# Estimates from a network trained on simulations for materials that may not exist (not first-principles results)

Pa1 Rb1 S3 (No. 148)
functional: ML-r²SCAN+rVV10
hole mass: 2.51 m_e

B4 Ba1 In2 O10 (No. 14)
functional: ML-DFT-r2SCAN
hole mass: 9.5 m_e

PbP6N12H4 (Fmm2)
functional: ML-DFT-r2SCAN
hole mass: 2.42 m_e

Cu2 Ge16 S4 Se3 Te12 (No. 40)
functional: ML-r²SCAN+rVV10
hole mass: 0.38 m_e

As1 F6 N1 O1 (No. 199)
functional: ML-r²SCAN+rVV10, averaged at 300 K
mean hole mass: 27.9 mₑ

H2 K1 N3 O1 P4 (No. 14)
functional: ML-r²SCAN+rVV10
hole mass: 2.98 m_e

Ag2 Ga2 Mo1 O14 Tc2 (No. 60)
functional: ML-r²SCAN+rVV10
hole mass: 7.2 m_e

Li3HO (Pm-3m)
functional: ML-DFT-r2SCAN
hole mass: 1.16 m_e

NdVO4 (C2/m)
functional: ML-DFT-r2SCAN
hole mass: 5.0 m_e

Cu7H3N2O6Rb (C2/c)
functional: ML-r²SCAN+rVV10
hole mass: 5.2 m_e

NaClF6 (C2/m)
functional: ML-DFT-r2SCAN
hole mass: 6.2 m_e

Cd2Si2O7 (P-1)
functional: ML-DFT-r2SCAN
hole mass: 7.8 m_e

Ba3Ca3Bi4 (P-3m1)
functional: ML-r²SCAN+rVV10
hole mass: 0.64 m_e

SrCaAcBiO6 (Pc)
functional: ML-DFT-r2SCAN
hole mass: 5.5 m_e

F6 Na3 Rh1 (No. 14)
functional: ML-r²SCAN+U
hole mass: 23.3 m_e

(NH4)2CuCl4·2H2O (No. 136)
functional: ML-r²SCAN+rVV10
hole mass: 4.2 m_e

BaBrTe (R3m)
functional: ML-r²SCAN+rVV10
hole mass: 1.41 m_e

Au1 Ba3 Cl1 S4 (No. 62)
functional: ML-r²SCAN+rVV10
hole mass: 1.64 m_e

In5 S12 Y3 (No. 230)
functional: ML-r²SCAN+rVV10
hole mass: 2.38 m_e

Cu2 S2 Si1 Te2 Zn1 (No. 5)
functional: ML-DFT-r2SCAN
hole mass: 0.62 m_e

Ga1 I4 Rb1 (No. 82)
functional: ML-r²SCAN+rVV10
hole mass: 1.82 m_e

Hf3TeBr4Cl3 (P1)
functional: ML-r²SCAN+U+rVV10
hole mass: 3.3 m_e

Cd2 Cs2 Ge1 Na2 S5 (No. 2)
functional: ML-r²SCAN+rVV10
hole mass: 3.02 m_e

KAgMnTe2 (P3m1)
functional: ML-r²SCAN+rVV10
hole mass: 0.64 m_e

Cu6 Nb1 S8 Ta1 (No. 115)
functional: ML-DFT-r2SCAN
hole mass: 1.10 m_e

Ba2 Cu6 O13 Sm2 Sr2 (No. 42)
functional: ML-DFT-r2SCAN
hole mass: 0.68 m_e

Cd1 Sb1 Sc1 Te1 (No. 160)
functional: ML-r²SCAN+rVV10
hole mass: 0.36 m_e

β-NaHSO4
functional: ML-DFT-r2SCAN
hole mass: 17.6 m_e

Ag1 Co2 Pa1 Se6 (No. 63)
functional: ML-r²SCAN+U
hole mass: 0.91 m_e

Cr1 F6 Ga1 (No. 148)
functional: ML-r²SCAN+U
hole mass: 12.2 m_e

Hf1 Li1 O4 Sc1 (No. 33)
functional: ML-r²SCAN+rVV10, averaged at 300 K
mean hole mass: 3.15 mₑ

C6H8BrNS (No. 14)
functional: ML-r²SCAN+rVV10
hole mass: 7.0 m_e